{"compound": "Hf3O", "space_group": "R-3m", "method": "ML-DFT-PBEsol", "ΔH_f [eV/atom]": -1.38}
{"compound": "Cs2AgYBr6", "space_group": "Fm-3m", "method": "ML-r2SCAN+rVV10", "ΔH_f [eV/atom]": -1.84}
{"compound": "LaBi2", "space_group": "Pnnm", "method": "ML-r2SCAN+rVV10", "ΔH_f [eV/atom]": -0.85}
{"compound": "C13H14N2O2", "space_group": "P-1", "method": "ML-r2SCANh", "ΔH_f [eV/atom]": -0.17}
{"compound": "KSrCr(PO4)2", "space_group": "Pmn21", "method": "ML-r2SCAN+U", "ΔH_f [eV/atom]": -2.79}
{"compound": "Mg3AuGa3", "space_group": "P63/mmc", "method": "ML-DFT-r2SCAN", "ΔH_f [eV/atom]": -0.23}
{"compound": "LaHf3N5", "space_group": "Pna21", "method": "ML-DFT-r2SCAN", "ΔH_f [eV/atom]": -1.83}
{"compound": "V2Cr3", "space_group": "I4/mmm", "method": "ML-DFT-r2SCAN", "ΔH_f [eV/atom]": 0.02}